Machine-learning estimates, not calculations

| Compound | Symmetry | Case | Method | Defect-pair binding energy for C_N(-1) + Ta_Ga(+2) → C_N–Ta_Ga(+1) [eV] |
|---|---|---|---|---|
| wurtzite GaN | P63mc | complex of C at a N site and Ta in place of one Ga atom | estimated HSE06 | 1.41 |